Q: What does an ML model of a dielectric-dependent hybrid + spin-orbit coupling give for Ba0.5Pb0.5Hf0.75Ge0.25O3/KTaO3 on KTa0.75Nb0.25O3(001) (remark: this method failed a lab check)?
A: The valence band offset E$_{v}$(first layer) − E$_{v}$(second layer) is 0.72 eV.